Compound & Symmetry & Theory & DFT-RPBE adsorption energy E$_{ads}$ of H [eV] \\
\hline
(201) Cr$_{3}$Pd$_{12}$In surface & P4/mmm & ML-RPBE & -0.44 \\